Neural-network predictions.

crystal; space group; functional; result
Mg5IrPd4; P4/mmm; ML-r²SCAN; interband ε2 at 1.25 eV 21.6
Ba2ZnPbS5; P4mm; ML-r²SCAN+rVV10; average sound velocity 2.26 km s⁻¹